Approximate values from a learned model for real and hypothetical materials

WSSe monolayer (Se side down) in contact with Rh (111) | ML-r²SCAN+rVV10 | unrelaxed separation energy per unit area 1.2 J/m2
ZrSe2 monolayer in contact with VSe2 | ML-r²SCAN+rVV10 | unrelaxed separation energy per unit area 0.3 J/m2
Sb2Te3 monolayer in contact with WSi2 (110) | ML-r²SCAN+rVV10 | unrelaxed separation energy per unit area 1.4 J/m2
monolayer SnO on MoSi2(110) | ML-r²SCAN+rVV10 | unrelaxed separation energy per unit area 1.3 J/m2
Sb2Te3 monolayer in contact with Co (10-10) | ML-r²SCAN+rVV10 | unrelaxed separation energy per unit area 2.3 J/m2
BiOCl monolayer in contact with Ti3C2Cl2 | ML-r²SCAN+rVV10 | unrelaxed separation energy per unit area 0.2 J/m2
PtTe2 monolayer in contact with PdBi2 | ML-r²SCAN+rVV10 | unrelaxed separation energy per unit area 0.5 J/m2
phosphorene monolayer in contact with Ru (0001) | ML-r²SCAN+rVV10 | unrelaxed separation energy per unit area 3.8 J/m2
TiS3 monolayer in contact with Sc (10-10) | ML-r²SCAN+rVV10 | unrelaxed separation energy per unit area 6.6 J/m2
monolayer PtSe2 on Al(111) | ML-r²SCAN+rVV10 | unrelaxed separation energy per unit area 0.7 J/m2
monolayer WSe2 on Zn(10-10) | ML-r²SCAN+rVV10 | unrelaxed separation energy per unit area 0.4 J/m2
GeS monolayer in contact with 1T-TaS2 | ML-r²SCAN+rVV10 | unrelaxed separation energy per unit area 0.3 J/m2